Estimates, from a fitted model

Columns: ML-estimated isotropic shear modulus [GPa]; ML-estimated Debye temperature [K]; ML-estimated total thermal conductivity [W m⁻¹ K⁻¹]
Ir3Ni2Rb2 26.2 170 13.4
vanadium digermanide 107 492 10.2
As4Cl6Fe8O11 22.3 290 2.12
AgCu3H2O12V3 30.9 378 1.62
Nb2MnY 37.9 270 10.1
orthorhombic CrH6CN3ReO3 (Pnma, no. 62) 15.7 318 2.48
BiNV2 52 276 10.8
FeLu2O4 59 368 3.81
Ti5Ga2.6Ge0.4 68 420 3.75
Sm2SrAl1.94Eu0.06O7 107 572 3.48
orthorhombic GeNi2S4 (Pnma, no. 62) 37.9 346 2.75
hexagonal Cr6Si6Yb (P6/mmm, no. 191) 112 599 5.3
O8RuZr3 80 520 4.16
Ge5SiB2 62 427 24.2
Ti3Si0.9Ge0.1C2 141 777 36.5
Pb0.296Zn0.444Fe0.18Mg0.08Al2O4 78 606 3.88
tetragonal Ta2.95Nb0.05Te2 (I4/mmm, no. 139) 31.3 188 6.6
Ni2.925Ca0.0049Zn0.0761Mg0.069Al1.9Si3O12 106 774 5.7
tricalcium diarsenide 24.8 296 2.84
Al0.8Co6.32W0.704Mo0.176 98 459 18.2
C6Ge2Mn3S22 8.8 215 2.30
CeNiO8P2 53 463 3.95
Br2La2Nb2NiO8 42.5 333 1.84
Mn3Ga2(SiO4)3 84 633 3.64
NaPrS2 27.3 294 2.54
Rb2Pt (P63/mmc) 8.4 130 1.20
BaCsF3 16.1 220 1.55
C3Cu4Si 57 403 10.6
TlFeC3BrO4 11.5 203 2.19
La0.94Y0.06SnF7 24.1 285 2.01
Cd2O4Te 21.3 243 1.47
Fe0.2Co0.8 76 433 96